Surrogate-model predictions

Ho(0001) on top of YAg(100) | ML-estimated r2SCAN+rVV10 | work of separation: 2.54 J/m²
Al(110) on top of β-Co(110) | ML-estimated r2SCAN+rVV10 | work of separation: 4.2 J/m²
MoP2(010) on top of V2C(010) | ML-estimated r2SCAN+rVV10 | work of separation: 2.96 J/m²
Fmmm Cs2P3(111) on I-42d AgInS2(101) | ML-estimated r2SCAN+rVV10 | work of separation: 0.52 J/m²